Machine-learning estimates, not calculations

When Al diffusing interstitially in monoclinic hafnium oxide (singly positive) is calculated with ML-predicted r2SCAN, the migration barrier is 2.54 eV.